Estimated by a model fitted to DFT

When Be (0001) in contact with Re-terminated ReB2 (0001) is calculated with ML-estimated r2SCAN+rVV10 (remark: this method has passed no lab check, and failed one on pairs that react), the work of separation is 4.99 J/m2.
When Pb (111) in contact with α-silicon nitride-type Si3N4 (10−10) is calculated with ML-estimated r2SCAN+rVV10 (remark: this method failed its lab check), the work of separation is 1.24 J/m2.